Machine-learning estimates, not calculations

Formula	Space group	Case	Method	Result
monoclinic HfO2	-	Fe substituting for Hf immediately neighbouring W substituting for Hf	surrogate HSE06	binding energy (attraction positive) for Fe_Hf(-2) + W_Hf(0) → Fe_Hf–W_Hf(-2) 0.07 eV
β-Ga2O3	-	F_O-Ga_i pair	ML-predicted HSE06	binding energy (positive if they attract) (F_O(+1) + Ga_i(+1) → F_O–Ga_i(+2)) -0.11 eV
4H-carborundum	-	Si vacancy complexed with a vanadium interstitial	ML-DFT-HSE06	pair binding energy (V_Si^{-} + vanadium_i^{2+} -> (V_Si–vanadium_i)^{+}, positive = bound) 4.75 eV
rutile SnO2	P42/mnm	Ni_i interstitial paired with a nickel interstitial	ML-predicted HSE06	binding energy (positive if they attract) (Fermi level at mid-gap) -1.01 eV
zinc-blende SiGe	F-43m	vacancy of Si next to interstitial Be, an ordered alloy	surrogate HSE06	binding energy at E_F = mid-gap 2.06 eV
zinc-blende GaAs	-	single Ag atom replacing Ga paired with S occupying one As site at nearest-neighbour distance	ML-estimated HSE06	binding energy associated with Ag_Ga(-2) + S_As(+1) → Ag_Ga–S_As(-1) 1.04 eV
diamond cubic Si	-	Hf_Si-Zr_Si pair	surrogate HSE06	charge-neutral pair binding energy 0.04 eV
α-Al2O3	-	one Be atom in place of a host Al atom and the Fe-on-Al substitution side by side	ML-HSE06	binding energy (positive if they attract) (Be_Al(-1) + Fe_Al(-1) → Be_Al–Fe_Al(-2)) -0.3 eV
HfZrO4	Pc	Fe_i-Fe_i pair, an ordered alloy	ML-predicted HSE06	binding energy with the Fermi level at the conduction band's bottom 0.18 eV
hafnon, HfSiO4	-	Mn on the Hf sublattice directly beside one La atom in place of a host Si atom	estimated HSE06	reaction energy gain for La_Si(0) + Mn_Hf(+1) → La_Si–Mn_Hf(+1) 1.03 eV
ZnTe	F-43m	Sb on Zn's site next to Sn on Zn's site	ML-predicted HSE06	binding energy of the pair in charge state +3 -0.47 eV
bixbyite In2O3	Ia-3	S_O-V_In complex	surrogate HSE06	charge-neutral pair binding energy 3.33 eV
zinc-blende GaP	-	nearest-neighbor pair of interstitial K and interstitial H	ML-predicted HSE06	binding energy of the pair in charge state 0 0.82 eV
rutile GeO2	-	chlorine interstitial beside a F_O substitution	surrogate HSE06	association energy for F_O(+1) + Cl_i(+1) → F_O–Cl_i(+2) -0.06 eV
monoclinic ZrO2	-	one Li atom in an interstitial position and Cl on the O sublattice side by side	estimated HSE06	pair binding energy for a Fermi level at the conduction band's bottom 0.31 eV
litharge-type SnO	-	first-neighbour pair formed by a single Cu interstitial and the F_O substitutional defect	ML-predicted HSE06	binding energy associated with F_O(+1) + Cu_i(+1) → F_O–Cu_i(+2) -0.19 eV
α-quartz SiO2	-	single Na interstitial next to the Na interstitial	surrogate HSE06	binding energy (Fermi level at mid-gap) -1.08 eV
wurtzite ZnO	-	Cl atom occupying an O site paired with an In atom occupying a Zn site	estimated HSE06	binding energy for Cl_O(+1) + In_Zn(+1) → Cl_O–In_Zn(+2) -0.79 eV
bixbyite Y2O3	-	nearest-neighbor pair of Ge on the Y site and a B_Y substitution	surrogate HSE06	stabilization energy of the pair in B_Y(+1) + Ge_Y(+1) → B_Y–Ge_Y(+2) 0.74 eV
β-Si3N4	-	Ge_Si-Si_i pair	ML-predicted HSE06	binding energy (positive if they attract) (Ge_Si(0) + Si_i(-1) → Ge_Si–Si_i(-1)) 1.59 eV
wurtzite GaN	-	1NN complex of a single As atom replacing Ga with C substituting for Ga	surrogate HSE06	equilibrium binding energy at the conduction band's bottom 1.33 eV
wurtzite AlN	-	substitutional Sn on the Al site paired with an empty N lattice site at nearest-neighbour distance	ML-HSE06	stabilization energy of the pair in Sn_Al(-1) + v_N(-2) → Sn_Al–v_N(-3) 2.97 eV
BN	F-43m	gallium substituting for boron paired with a copper interstitial	surrogate HSE06	binding energy for E_F pinned at the conduction band's bottom 0.9 eV
sinoite (Si2N2O)	-	substitutional Zn on the Si site paired with the B_Si substitutional defect at nearest-neighbour distance	estimated HSE06	energy gain upon B_Si(0) + Zn_Si(-1) → B_Si–Zn_Si(-1) 0.9 eV